{"formula": "SnBaSeS", "sg": "P21/c", "case": "P_S defect", "xc": "ML-r2SCAN+rVV10, against HSE06's band edges", "depth of the deepest CTL from the closest band edge [eV]": 0.58}
{"formula": "2H β-copper thiocyanate", "case": "P_S defect", "xc": "ML-r2SCAN, against HSE06's band edges", "depth of the deepest CTL from the closest band edge [eV]": 1.12}
{"formula": "ZrSi7O16", "sg": "P3121", "case": "Be_i defect", "xc": "ML-r2SCAN, against HSE06's band edges", "depth of the deepest CTL from the closest band edge [eV]": 2.34}
{"formula": "SrO3", "sg": "Aea2", "case": "As_O defect", "xc": "ML-r2SCAN, against HSE06's band edges", "depth of the deepest CTL from the closest band edge [eV]": 1.36}